Estimated by a model fitted to DFT

[ML-estimated r2SCAN+rVV10] R-3c Ni3C(10-14) on Fm-3m PbTe(100) (remark: this method failed a lab check: work of separation): work of separation = 1.97 J/m^2
[ML-estimated r2SCAN+rVV10] Cu(001) on Co-ended CoSi(111) (FeSi structure) (remark: this method has passed no lab check, and failed one on pairs that react): work of separation = 3.03 J/m^2
[ML-estimated r2SCAN+rVV10] orthorhombic Sr₂Ge (100) on top of rhombohedral AlF₃ (01-12): work of separation = 0.69 J/m^2
[ML-estimated r2SCAN+rVV10] orthorhombic Y₃Ge₅ (001) on top of hexagonal Mg (0001): work of separation = 1.55 J/m^2